Surrogate-model predictions

According to estimated r2SCAN+rVV10, hexagonal Ti(0001)/cubic Ir(110) has a work of separation of 6.82 J/m².
At the estimated r2SCAN+rVV10 level, monoclinic Pb₂O₃(100)/orthorhombic SrSnO₃(001) shows a work of separation of 1.04 J/m².
According to estimated r2SCAN+rVV10, W(110) (Im3̄m)/cubic CoAl(100) has a work of separation of 5.96 J/m².
At the estimated r2SCAN+rVV10 level, cubic Co₂FeAl(110)/cubic Si(110) (remark: this method failed a lab check: work of separation) shows a work of separation of 3.62 J/m².
According to estimated r2SCAN+rVV10, cubic Ba₃SnO(111)/cubic Li₂Te(111) (remark: this method failed a lab check: work of separation) has a work of separation of 0.92 J/m².
At the estimated r2SCAN+rVV10 level, cubic HfC(100)/hexagonal CaP(101̄0) (remark: this method failed a lab check: work of separation) shows a work of separation of 1.2 J/m².
At the estimated r2SCAN+rVV10 level, cubic ThSe(100)/cubic ScN(100) (remark: this method failed a lab check: work of separation) shows a work of separation of 0.71 J/m².
According to estimated r2SCAN+rVV10, cubic NbC(100)/hexagonal BeO(101̄0) (remark: this method failed a lab check: work of separation) has a work of separation of 0.71 J/m².
At the estimated r2SCAN+rVV10 level, trigonal Mg₃Sb₂(0001)/cubic GaAs(110) shows a work of separation of 0.79 J/m².
At the estimated r2SCAN+rVV10 level, P63/mmc Ti2GaC(0001) on Pnma SnS(100) (remark: this method failed a lab check: work of separation) shows a work of separation of 3.3 J/m².
According to estimated r2SCAN+rVV10, I4/mmm TiAl3(001) on R-3 TiNb3O6(10-11) (remark: this method failed a lab check: work of separation) has a work of separation of 1.93 J/m².
According to estimated r2SCAN+rVV10, hexagonal Nb₂GaC(0001)/cubic YbIn(100) has a work of separation of 3.36 J/m².